Machine-learning estimates, not calculations

When Pd (110) deposited on NbRh₃ (100) is calculated with ML-estimated r2SCAN+rVV10, the ideal work of separation is 4.54 J/m^2.
We ran ML-estimated r2SCAN+rVV10 on ScTe (101̄0) deposited on BeTe (111)B (remark: this method failed a lab check: work of separation) and found that its ideal work of separation is 0.24 J/m^2.
We ran ML-estimated r2SCAN+rVV10 on InF₃ (011̄2) deposited on Nb₂O₅ (100) and found that its ideal work of separation is 1.21 J/m^2.
We ran ML-estimated r2SCAN+rVV10 on Ir (110) deposited on BaSnO₃ (110) (remark: this method failed a lab check: work of separation) and found that its ideal work of separation is 2.28 J/m^2.